Predictions of a model fitted to DFT for known or invented materials.

We ran ML-r2SCAN on NdZnAsO in R$\bar{3}$m (at 300 K) and found that its κ$_{lat}$ without phonon-isotope scattering is 6.9 W/(m K). We ran ML-r2SCAN on Fe$_{4}$AlGeO$_{8}$ in C2 (at 300 K) and found that its κ$_{lat}$ without phonon-isotope scattering is 11.4 W/(m K). When Cu$_{4}$WO$_{5}$ in I4 (at 300 K) is calculated with ML-r2SCAN+U, the κ$_{lat}$ without phonon-isotope scattering is 2.39 W/(m K). We ran ML-r2SCAN+rVV10 on SrIn$_{2}$AsP in P2$_{1}$/m (at 300 K) and found that its κ$_{lat}$ without phonon-isotope scattering is 3.6 W/(m K). When MgZnSe$_{2}$ in P3m1 (at 300 K) is calculated with ML-r2SCAN, the κ$_{lat}$ without phonon-isotope scattering is 14.2 W/(m K). When Zn$_{2}$As$_{3}$P in C2 is calculated with ML-r2SCAN, the mean κ$_{lat}$ at 300 K with no phonon–isotope scattering (r2SCAN phonon BTE) is 10.5 W/(m K). We ran ML-r2SCAN on LaOI in P4/nmm (at 300 K) and found that its κ$_{lat}$ without phonon-isotope scattering is 4.7 W/(m K). We ran ML-r2SCAN on Sr$_{2}$CaErN$_{3}$ in Pmc2$_{1}$ (at 300 K) and found that its κ$_{lat}$ without phonon-isotope scattering is 3.6 W/(m K).